Calculated results with some random noise added

approximate HSE06 gives the nearest-neighbour pair of a single Si vacancy and Cl substituting for C in 4H-SiC an energy of the +2/+1 transition below the conduction band bottom of 2.14 eV.
approximate HSE06 gives interstitial F immediately neighbouring Nb at a site normally held by Zr in monoclinic ZrO2 [P21/c] (remark: Nb_Zr–F_i can rearrange into a lower defect; F_i can rearrange into a lower defect) a charge-conserving binding energy for Nb_Zr(0) + F_i(-1) → Nb_Zr–F_i(-1) of 0.3 eV.
approximate HSE06 predicts that Ti on the Al sublattice in the first coordination shell of one Si atom in place of a host Al atom in wurtzite AlN has a binding energy of the complex formed via Si_Al(+1) + Ti_Al(-1) + e⁻ → Si_Al–Ti_Al(-1) of 0.61 eV.
approximate HSE06 predicts that a nearest-neighbor pair of an O atom occupying a C site and B at a C site in cubic diamond (C) has an energy released by the reaction B_C(-1) + O_C(+2) → B_C–O_C(+1) of 3.97 eV.
approximate HSE06 gives the scandium vacancy paired with a hydrogen atom at an interstitial site in bixbyite Sc2O3 a binding energy for all-neutral constituents of 5.57 eV.
approximate HSE06 predicts that the nearest-neighbour pair of Ba substituting for Hf and substitutional Si on the Hf site in monoclinic HfO2 [P21/c] (remark: the host may rearrange around Ba_Hf–Si_Hf(+1); a lower state of Ba_Hf–Si_Hf(+1) may be missing; the host may rearrange around Ba_Hf(+1); a lower state of Ba_Hf(+1) may be missing) has an energy gain upon Ba_Hf(+1) + Si_Hf(0) → Ba_Hf–Si_Hf(+1) of 2.23 eV.
approximate HSE06 predicts that interstitial Co atoms in charge state +3 in TiO2 (anatase, unpaired electrons: 2) has a migration barrier (in all three dimensions) of 1 eV.
approximate HSE06 predicts that a single Sn atom replacing Ga with the H_i defect as its nearest neighbour in zinc-blende GaAs has a defect-pair binding energy for Sn_Ga(+1) + H_i(+1) → Sn_Ga–H_i(+2) of 0.35 eV.
approximate HSE06 gives magnesium on the hafnium site paired with a Sc_Hf substitution in HfZrO4 [Pc] (an ordered alloy) (remark: the host may rearrange around Mg_Hf–Sc_Hf(+2); the host may rearrange around Mg_Hf(+1); a lower state of Mg_Hf(+1) may be missing; the host may rearrange around Sc_Hf(+1)) a complex binding energy for total charge +2 of 1.59 eV.
approximate HSE06 predicts that B occupying one Si site adjacent to Sn on the Si sublattice in alpha-quartz SiO2 has a fixed-charge binding energy (q = 0) of 0.78 eV.
approximate HSE06 predicts that the C_N-V_Ga pair in wurtzite GaN [P63mc] (remark: C_N–v_Ga(+2) can rearrange into a lower defect; C_N–v_Ga can rearrange into a lower defect) has a binding energy (positive if they attract) (C_N(+1) + v_Ga(+1) → C_N–v_Ga(+2)) of 5.41 eV.
approximate HSE06 gives the +3 state of interstitial Cr atoms in Al2O3 [R-3c] (corundum, unpaired electrons: 3) (remark: 1 of the search's elastic bands or relaxations gave no result, which could hide a lower path) an activation energy for migration (along [0 0 1]) of 3.51 eV.
approximate HSE06 predicts that the 1NN complex of Pt occupying one Si site with Sn substituting for Si in diamond cubic Si [Fd-3m] has a E_C − ε(+2/+1) of 1 eV.
approximate r2SCAN predicts that substitutional Cl on the O sublattice diffusing with a O vacancy in charge state +3 in Y2O3 (bixbyite) has an activation energy for migration (in all three dimensions) of 1.92 eV.
approximate HSE06 gives an O_i interstitial in bixbyite In2O3 [Ia-3] a ε(+2/+1) measured down from the conduction band edge of 1.54 eV.
approximate r2SCAN gives the +1 state of the Ag interstitial in HfSiO4 (zircon-type) a long-range migration barrier (along [0 0 1]) of 0.15 eV.
approximate HSE06 predicts that Ca substituting for Ga in the first coordination shell of Si substituting for Ga in beta-Ga2O3 [C2/m] has a charge-neutral pair binding energy of 4.7 eV.
approximate r2SCAN gives the +3 state of Cl on the O site paired with a O vacancy in GeO2 [P3121] (α-quartz) (remark: The guest and the vacancy have formal charges of one sign, so they may repel, and be kept together only by the definition) a hopping barrier for long-range diffusion (along [0 0 1]) of 2.48 eV.